# Predictions of a model fitted to DFT for possibly hypothetical materials

According to ML-r²SCAN with HSE06 band edges, ScFe2 on 6H-SiC(0001) (remark: this method failed a lab check) has an n-SBH of 1.01 eV. According to ML-r²SCAN with HSE06 band edges, MgIr2 on CdSe(000-1) (remark: this method failed a lab check) has an n-SBH of 0.01 eV. At the ML-r²SCAN with HSE06 band edges level, Y5Ge3 on Ga2AsP(001) (remark: this method failed a lab check) shows an n-SBH of 0.73 eV. At the ML-r²SCAN with HSE06 band edges level, the Ga2AsP(110)–InBi interface (remark: this method failed a lab check) shows an n-SBH of 1.30 eV. According to ML-r²SCAN with HSE06 band edges, the α-Ga2O3(0001)–ScSi interface (remark: this method failed a lab check) has an n-SBH of -0.01 eV. At the ML-r²SCAN with HSE06 band edges level, the AlN(0001)–Nb3Rh interface (remark: this method failed a lab check) shows an n-SBH of 2.70 eV. At the ML-r²SCAN with HSE06 band edges level, the CdS(10-10)–Ti3AlC2 interface (remark: this method failed a lab check) shows an n-SBH of 0.08 eV. At the ML-r²SCAN with HSE06 band edges level, the 3C-SiC(100)–LaS interface (remark: this method failed a lab check) shows an n-SBH of 0.67 eV. According to ML-r²SCAN with HSE06 band edges, the InP(100)–CuGa2 interface (remark: this method failed a lab check) has an n-SBH of 0.41 eV. At the ML-r²SCAN with HSE06 band edges level, the H-terminated diamond(111)–NiSi interface (remark: this method failed a lab check) shows an n-SBH of 4.83 eV. At the ML-r²SCAN with HSE06 band edges level, the SiGe(100)–Pt3Pb interface (remark: this method failed a lab check) shows an n-SBH of 0.79 eV. According to ML-r²SCAN with HSE06 band edges, the CdS(10-10)–YCu2 interface (remark: this method failed a lab check) has an n-SBH of -0.10 eV. According to ML-r²SCAN with HSE06 band edges, NbCrN on GaN(0001) (remark: this method failed a lab check) has an n-SBH of 0.71 eV. According to ML-r²SCAN with HSE06 band edges, the GaN(000-1)–MoIr3 interface (remark: this method failed a lab check) has an n-SBH of 1.34 eV. At the ML-r²SCAN with HSE06 band edges level, Pt on c-BN(110) (remark: this method failed a lab check) shows an n-SBH of 3.20 eV. At the ML-r²SCAN with HSE06 band edges level, the c-BN(001)–Ti3Cu4 interface (remark: this method failed a lab check) shows an n-SBH of 3.10 eV. According to ML-r²SCAN with HSE06 band edges, the AlSb(001)–YIr2 interface (remark: this method failed a lab check) has an n-SBH of 0.81 eV. According to ML-r²SCAN with HSE06 band edges, the AlSb(110)–Sc3In interface (remark: this method failed a lab check) has an n-SBH of 0.70 eV. According to ML-r²SCAN with HSE06 band edges, the CdS(10-10)–Zr interface (remark: this method failed a lab check) has an n-SBH of -0.02 eV. According to ML-r²SCAN with HSE06 band edges, the InP(100)–Hf5Ga3 interface (remark: this method failed a lab check) has an n-SBH of 0.34 eV. At the ML-r²SCAN with HSE06 band edges level, the Si(111)–Pd3Sn interface, with interfacial Ba (remark: this method failed a lab check) shows an n-SBH of 0.57 eV. According to ML-r²SCAN with HSE06 band edges, Y3Au2 on O-terminated diamond(001) (remark: this method failed a lab check) has an n-SBH of 3.87 eV. According to ML-r²SCAN with HSE06 band edges, the 3C-SiC(100)–LaCu2 interface (remark: this method failed a lab check) has an n-SBH of 0.50 eV. At the ML-r²SCAN with HSE06 band edges level, the CdTe(001)–Zr5Pb3 interface (remark: this method failed a lab check) shows an n-SBH of 0.24 eV.